Estimates for ideal, clean interfaces

At the surrogate r2SCAN+rVV10 level, PrOI(001) [P4/nmm] covered by Cu2ZnGeTe4(001) [I-4] shows a work of separation of 0.26 J/m².
At the surrogate r2SCAN+rVV10 level, SrTiO3(100) [Pm-3m] covered by ZrIr3(110) [Pm-3m] (remark: this method failed a lab check: work of separation) shows a work of separation of 2.21 J/m².
At the surrogate r2SCAN+rVV10 level, Cmcm BaZnOS(110) on Pnma Ca2GeO4(101) shows a work of separation of 1.79 J/m².
At the surrogate r2SCAN+rVV10 level, HgF2(111) [Fm-3m] covered by CoPt(001) [P4/mmm] (remark: this method failed a lab check: work of separation) shows a work of separation of 2.46 J/m².
According to surrogate r2SCAN+rVV10, Im-3m Nb(110) on P21/m Ir4Si5(001) has a work of separation of 4.18 J/m².
At the surrogate r2SCAN+rVV10 level, MoSi2(101) [I4/mmm] covered by SrSn(001) [Cmcm] shows a work of separation of 1.57 J/m².
According to surrogate r2SCAN+rVV10, R-3m RbSmO2(10-14) on Fd-3m Si(110) has a work of separation of 1.01 J/m².
According to surrogate r2SCAN+rVV10, PbS(110) [Fm-3m] covered by TiO(20-1) [C2/m] (remark: this method failed a lab check: work of separation) has a work of separation of 1.34 J/m².
At the surrogate r2SCAN+rVV10 level, SiC2N4(111) [Pn-3m] covered by NbTe4(111) [P4/mcc] (remark: this method failed a lab check: work of separation) shows a work of separation of 0.78 J/m².
At the surrogate r2SCAN+rVV10 level, P63/mmc Re(10-10) on Cmmm Ta5B6(111) shows a work of separation of 4.91 J/m².
At the surrogate r2SCAN+rVV10 level, the Ga2O3(11−20) (corundum type)–Ca(001) interface (remark: this method failed a lab check: a work of adhesion's change between two substrates) shows a work of separation of 2.45 J/m².
At the surrogate r2SCAN+rVV10 level, PtSn(10-11) [P63/mmc] covered by Pd2Ge(10-10) [P-62m] shows a work of separation of 2.78 J/m².
According to surrogate r2SCAN+rVV10, AgAuF4(110) [I4/mcm] covered by ZnSnP2(110) [I-42d] has a work of separation of 0.97 J/m².
At the surrogate r2SCAN+rVV10 level, LuIr2(111) [Fd-3m] covered by Ti6Ge5(110) [Ibam] shows a work of separation of 4.43 J/m².
According to surrogate r2SCAN+rVV10, Pmmn Cu3Al(100) on R32 Ni3S2(01-12) has a work of separation of 2.43 J/m².
At the surrogate r2SCAN+rVV10 level, Pm-3m YZn(100) on Pm-3m FeNi3(110) shows a work of separation of 3.87 J/m².
At the surrogate r2SCAN+rVV10 level, Fd-3m Fe3O4(100) on P63/mmc Na3P(0001) (remark: this method failed a lab check: work of separation) shows a work of separation of 1.17 J/m².
At the surrogate r2SCAN+rVV10 level, Be(10-10) [P63/mmc] covered by C(0001) [P63/mmc] shows a work of separation of 0.36 J/m².
According to surrogate r2SCAN+rVV10, LiCl(100) [Fm-3m] covered by Pt2Si(112) [I4/mmm] (remark: this method failed a lab check: work of separation) has a work of separation of 0.33 J/m².
According to surrogate r2SCAN+rVV10, Ag(001) on NbB(010) (CrB structure) (remark: this method has passed no lab check, and failed one on pairs that react) has a work of separation of 2.76 J/m².
At the surrogate r2SCAN+rVV10 level, LaAsTe(001) [Pnma] covered by ThIr5(10-10) [P6/mmm] (remark: this method failed a lab check: work of separation) shows a work of separation of 2 J/m².
According to surrogate r2SCAN+rVV10, the YB-terminated aluminium diboride-structured YB2(11−21)–W(110) interface (remark: this method has passed no lab check, and failed one on pairs that react) has a work of separation of 4.48 J/m².
According to surrogate r2SCAN+rVV10, P-6m2 ZrTe(10-11) on Pm-3m ScAl3(111) has a work of separation of 2.24 J/m².
At the surrogate r2SCAN+rVV10 level, Pm-3m NdHg(111) on P42/mnm RuO2(110) shows a work of separation of 4.01 J/m².